Machine-learning estimates, not calculations

- cubic PtSn$_2$(110) with a CsCl-type TmTl(111) overlayer: ML-predicted r²SCAN+rVV10 work of separation 2 J m-2
- cubic AlP(110) with a hexagonal TaB$_2$(10$\bar{1}$2) overlayer: ML-predicted r²SCAN+rVV10 (remark: this method failed a lab check: work of separation) work of separation 2.07 J m-2
- hexagonal SrAg$_5$(0001) with a L12 HfIr$_3$(111) overlayer: ML-predicted r²SCAN+rVV10 work of separation 3.04 J m-2
- tetragonal Sr$_2$ZnN$_2$(001) with a cubic HoTl(100) overlayer: ML-predicted r²SCAN+rVV10 (remark: this method failed a lab check: work of separation) work of separation 2.22 J m-2
- PbFCl-type BaHCl(001) with a tetragonal ZnF$_2$(100) overlayer: ML-predicted r²SCAN+rVV10 work of separation 0.43 J m-2
- rhombohedral AgScO$_2$(0001) with a hexagonal GaN(0001)A overlayer: ML-predicted r²SCAN+rVV10 work of separation 1.92 J m-2
- rhombohedral CuAlO$_2$(01$\bar{1}$2) with a tetragonal ZnGa$_2$Te$_4$(100) overlayer: ML-predicted r²SCAN+rVV10 work of separation 0.31 J m-2
- Fm-3m ThN(111) on Fm-3m Al(111): ML-predicted r²SCAN+rVV10 work of separation 2.98 J m-2
- cubic NbN(100) with a cubic LaCd(110) overlayer: ML-predicted r²SCAN+rVV10 work of separation 1.85 J m-2
- NaCl-type NdSb(100) with a tetragonal Ni$_3$P(100) overlayer: ML-predicted r²SCAN+rVV10 work of separation 2.3 J m-2
- ThO$_2$(110) (fluorite type) covered by AgMg(110): ML-predicted r²SCAN+rVV10 (remark: this method failed a lab check: a work of adhesion's change between two substrates) work of separation 0.97 J m-2
- monoclinic Ta$_2$Se$_3$(10$\bar{1}$) with an α-Ta(100) overlayer: ML-predicted r²SCAN+rVV10 work of separation 2.31 J m-2
- orthorhombic CaAg(001) with a cubic Laves phase PrPt$_2$(110) overlayer: ML-predicted r²SCAN+rVV10 work of separation 2.28 J m-2
- rhombohedral AgScO$_2$(01$\bar{1}$2) with a thortveitite-type Lu$_2$Si$_2$O$_7$(010) overlayer: ML-predicted r²SCAN+rVV10 work of separation 1.54 J m-2
- tetragonal Hf$_3$Ge$_2$(110) with an orthorhombic FeAl$_6$(100) overlayer: ML-predicted r²SCAN+rVV10 work of separation 3.27 J m-2
- Cmcm Y3Ge4(001) on Fm-3m ZrB12(100): ML-predicted r²SCAN+rVV10 work of separation 2.63 J m-2
- Im-3m Cr(111) on Pnma TiSi(001): ML-predicted r²SCAN+rVV10 work of separation 3.19 J m-2
- orthorhombic Pd$_3$Te$_2$(010) with a cubic MgPd(100) overlayer: ML-predicted r²SCAN+rVV10 work of separation 2.34 J m-2
- Pm-3m FeNi3(100) on P21/c Pb2O3(10-2): ML-predicted r²SCAN+rVV10 (remark: this method failed a lab check: work of separation) work of separation 2.33 J m-2
- orthorhombic SrCO$_3$(101) with a cubic Mo$_3$Ge(100) overlayer: ML-predicted r²SCAN+rVV10 (remark: this method failed a lab check: work of separation) work of separation 1.04 J m-2
- cubic Na$_2$S(111) with a L12 VIr$_3$(111) overlayer: ML-predicted r²SCAN+rVV10 (remark: this method failed a lab check: work of separation) work of separation 0.56 J m-2
- PtSi(210) (MnP type) covered by TiN(001): ML-predicted r²SCAN+rVV10 (remark: this method has passed no lab check, and failed one on pairs that react) work of separation 1.62 J m-2
- P-421m BaTe3(100) on R-3m NaErS2(0001): ML-predicted r²SCAN+rVV10 work of separation 0.33 J m-2
- hexagonal WC(10$\bar{1}$1) with a Td-TaIrTe$_4$(001) overlayer: ML-predicted r²SCAN+rVV10 work of separation 1.35 J m-2
- Pm-3m ErMg(111) on R-3m LiRhO2(0001): ML-predicted r²SCAN+rVV10 (remark: this method failed a lab check: work of separation) work of separation 2.81 J m-2
- cubic SrTiO$_3$(100) with a cubic Ir(110) overlayer: ML-predicted r²SCAN+rVV10 (remark: this method failed a lab check: work of separation) work of separation 1.98 J m-2
- C-terminated Ti$_3$AlC(111) (antiperovskite type) covered by Li(110): ML-predicted r²SCAN+rVV10 (remark: this method has passed no lab check, and failed one on pairs that react) work of separation 2.39 J m-2
- I-4 ZnAl2Se4(001) on I-42d CaGeN2(001): ML-predicted r²SCAN+rVV10 work of separation 1.4 J m-2
- fcc Rh(111) with a tetragonal TaP(101) overlayer: ML-predicted r²SCAN+rVV10 work of separation 4.69 J m-2
- tetragonal CuGaTe$_2$(110) with a tetragonal BaHfN$_2$(001) overlayer: ML-predicted r²SCAN+rVV10 work of separation 0.56 J m-2
- fcc Co(100) with a hexagonal LiPd(10$\bar{1}$0) overlayer: ML-predicted r²SCAN+rVV10 work of separation 3.14 J m-2
- orthorhombic YF$_3$(010) with a NaCl-type ThGe(100) overlayer: ML-predicted r²SCAN+rVV10 (remark: this method failed a lab check: work of separation) work of separation 0.67 J m-2